InP/MgSSe (Se fraction 0.375) interface, coherently strained to (001)-oriented In0.375Al0.625As / ML-HSE06+SOC (remark: this method failed a lab check) / conduction-band offset (MgS0.625Se0.375 minus InP): 0.84 eV
Hf (10-10)/PtTe2 monolayer / ML-r2SCAN+rVV10 / unrelaxed work of separation W_sep: 2.96 J m-2